Estimates from a network trained on simulations for possibly hypothetical materials (not first-principles results).

1. InPdF<sub>6</sub> in R-3, No. 148: ML-r2SCAN net moment 0.029 μB/atom
2. Au2Si3 in P-1: ML-r2SCAN rms Fermi velocity 7.32 ×10⁵ m/s